Learned estimates of DFT results (not simulated directly).

Crystal; Space group; Case; Method; Remark; Result
melt-quenched amorphous Hf0.21Si0.79; -; -; ML-r2SCAN meta-GGA; a learned potential made the glass; E_form 0.0 eV/atom
rhombohedral ScIn2SbO6; R3, #146; -; ML-r²SCAN+U; -; hole eff. mass 2.5 m_0
melt-quenched amorphous Si0.54Al0.27Na0.19O1.58; -; -; ML-r²SCAN+rVV10; a learned potential made the glass; Young's modulus 67 GPa
Pnma SrZnO2(001) on P4/nmm SnO(001); -; -; ML-r²SCAN+rVV10 with HSE06 band edges; -; VBM of the film relative to the substrate -2.3 eV
Sb(0001)/NbC(001); -; -; ML-r²SCAN+rVV10; this method failed a lab check; work of separation (WoS) 0.7 J/m^2
GaAs1−xSbx (x = 0.25)–HgxZn1−xS (x = 0.375) heterointerface, strained to Ge (110); -; -; ML-HSE06 + SOC; this method failed a lab check; CBM of the second layer relative to the first layer -0.6 eV
orthorhombic LaV2O6(IO3); Pbcm, #57; Ni_V; ML-r²SCAN with HSE06 band edges; further charges may be stable; (0/1-) CTL above the VBM 2.0 eV
La12Ni6P; Im-3; (100) surface; ML-RPBE; -; CO adsorption energy (RPBE) -2.2 eV
tetragonal Ta3AlN2; P4mm, #99; neutral Va_N, N-rich; ML-r2SCAN meta-GGA; -; E_form 2.2 eV
monoclinic MgGa4Al; C2/m, #12; -; ML-r2SCAN meta-GGA; -; heat of formation 0.0 eV/atom
tetragonal HoIn2P2; I4/mmm, #139; -; ML-r2SCAN meta-GGA; -; heat of formation -0.6 eV/atom
Ba3Sn2O5Se2; I4/mmm; -; ML-r²SCAN+rVV10, averaged at 300 K; -; mean hole effective mass m_h* 1.1 m_0